# Values estimated by a neural network for materials that may not exist

ML-r²SCAN+rVV10 predicts that MgCaBaSbAs (Cmc21) (temp. 300 K) has a tunnelling contribution as a percentage of thermal conductivity of 3.7.
ML-r2SCAN meta-GGA gives Nb14TiRh (Cmmm) an atomisation energy per atom of 6.34 eV/atom.
ML-r2SCAN meta-GGA predicts that Nb4Ta4C5O3 (R-3m) has a Poisson's ratio (μ) of 0.275.
ML-r²SCAN+U+rVV10 shifted to the HSE06 gap predicts that MgPb2I6 (P-31m) has a long-wavelength birefringence of 0.086.
ML-r²SCAN+rVV10 gives Al2GeTe (I-42d) (at 300 K) a v_median of heat-carrying phonons of 2.45 km s⁻¹.
ML-r2SCAN meta-GGA gives Zn2Ag3La (P6/mmm) an imaginary part of the interband dielectric function at 1.25 eV of 23.4.
ML-r2SCAN meta-GGA gives SnPd7Sb2 (I4/mmm) a N(EF) including spin-orbit coupling of 0.299 per eV per atom.
ML-r²SCAN+rVV10 shifted to the HSE06 gap gives Sr3Na2SiS6 (C2/m) a refractive index at 589 nm of 2.14.
ML-r2SCAN meta-GGA predicts that Li3MnRh3S8 (R-3m) has an electron effective mass in the ab plane of 0.70 mₑ.
ML-r2SCAN meta-GGA predicts that Ca8InAg4Se (Cmcm) (remark: probably metallic, and in good metals electrons carry most of the heat) has a κ_min of 0.456 W m-1 K-1.
ML-r2SCAN meta-GGA predicts that Ta6In2V (Pmm2) has a density of states at the Fermi level of 0.85 per eV per atom.
ML-r2SCAN meta-GGA gives Pt3Sr4Si (Pmm2) a lowest bulk plasmon energy of 8.5 eV.
ML-r²SCAN+rVV10 with HSE06 band edges gives trigonal SiO2(10-10) covered by CuAlS2(110) a conduction band step from SiO2 to CuAlS2 of -1.48 eV.
ML-r2SCAN meta-GGA predicts that LaCo3Si4Pd3Pt (Pbcm) has a C33 of 279 GPa.
ML-r2SCAN meta-GGA gives TiNbPr2 (Cmcm) a lowest bulk plasmon energy of 11.2 eV.
ML-r2SCAN meta-GGA gives AgNi4 (I4/m) a C44 of 102.6 GPa.